Crystal  Space group  Theory  Reflectance (dip in reflectance) [%]
tetragonal NiZn$_3$Y$_2$Ge  I4/mmm  ML-r²SCAN  46
orthorhombic AuZrB  Cmcm  ML-r²SCAN  43